NaTa₀.₂₅Nb₀.₇₅O₃–PbSnO₃ heterointerface (substrate: Ca₀.₅Pb₀.₅SnO₃(001)); an ML model of a dielectric-dependent hybrid + SOC (remark: this method failed a lab check); conduction band lineup (PbSnO₃ measured from NaTa₀.₂₅Nb₀.₇₅O₃): 0.32 eV
Sn₃B₄O₉ (space group P2₁/c), (102̄) face, from the bulk band edges; ML-HSE; valence band maximum below the vacuum level: 6.13 eV
Al₀.₇₅Ga₀.₂₅As–GaAs heterointerface (substrate: Zn₀.₈₇₅Cd₀.₁₂₅Se(001)); ML-HSE06 + SOC (remark: this method failed a lab check); valence band lineup (Al₀.₇₅Ga₀.₂₅As measured from GaAs): -0.45 eV
Ba4AcGdCu3O10 (space group P21/m); ML-r2SCAN+U; formation energy: -2.52 eV/atom
C8H12Br2Se (space group C2/c), (110) surface; ML-r2SCAN+D4; γ_surf: 0.07 J/m2
Na₂Sr₃P₄ (space group P2₁/c), substitutional As on the P site, Δμ at the growth limit of lowest defect ΔHf; ML-r2SCAN with HSE06 band edges (remark: further charges may be stable); energy of defect formation with the Fermi level at the gap centre: -0.01 eV
AgAlS₂(101)/GaS(0001); ML-r2SCAN+rVV10 (remark: this method failed a lab check); W_sep: 0.23 J/m2
BaGe6 on ZnO(000-1); ML-r2SCAN with HSE06 band edges (remark: this method failed a lab check); n-type SBH: 0.15 eV
amorphous HfO₂–SiO₂ (87 mol% HfO₂, 13 mol% SiO₂); ML-r2SCAN+rVV10 (remark: a learned potential made the glass); formation energy: -3.63 eV/atom
amorphous Sb38S41Te21; ML-r²SCAN (remark: a learned potential made the glass); total dielectric constant (electronic + ionic): 31.4
HoRh(100)/ZnIn₂Se₄(100); ML-r2SCAN+rVV10 with HSE06 band edges (remark: this method failed a lab check; 4f levels left out); n-type SBH: 0.36 eV
Ti₃VGa₈ (space group R3m); ML-r²SCAN; intraband plasma frequency: 2.56 eV
Tc₃AlC₄ (space group Pm3̄m); ML-r²SCAN; room-temperature resistivity: 35.5 μΩ cm
BaPd₃In₂ (space group Cmcm), (001) face; ML-r²SCAN; electron work function: 3.37 eV
C₄₂H₃₀N₂O₂ (space group P1̄), interchange of one C atom and one H atom, charge: 0; ML-r²SCAN; energy cost of swapping two nearby atoms: 0.72 eV
FeIrSe3O (space group Imm2); ML-r2SCAN+U; predicted energy band gap: 0.00 eV
zinc rhodium oxide (space group Fd3̄m); ML-r²SCAN (remark: without LO-TO splitting); maximum zone-center phonon frequency (no LO-TO splitting): 629 cm⁻¹
Ba(110) in contact with Li₃PO₄(110); ML-r2SCAN+rVV10 with HSE06 band edges; n-type SBH: 2.39 eV
Y₄BiO₄I (space group C2/m), temperature: 300; ML-r²SCAN; κL (avg., isotopically pure, 300 K, r2SCAN-BTE): 2.75 W/(m K)
aluminum monotelluride (space group F4̄3m), (210) face; ML-r²SCAN; valence band maximum below the vacuum level: 5.19 eV
Rb2BaBr4 (space group Pbam); ML-r2SCAN+rVV10; valence-band hole effective mass: 4.1 m_e
amorphous Co₇₉Si₈B₁₃ (at.%); ML-r²SCAN (remark: a learned potential made the glass); mass density (ρ): 8.19 g/cm³
Cu2MnAsO6 (space group P1); ML-HSE; predicted energy band gap: 1.66 eV
Si2GeTe4PbS4 (space group P-1), Si vacancy, in the growth that favours it most; ML-r2SCAN with HSE06 band edges (remark: further charges may be stable); energy of defect formation with the Fermi level at the gap centre: 1.32 eV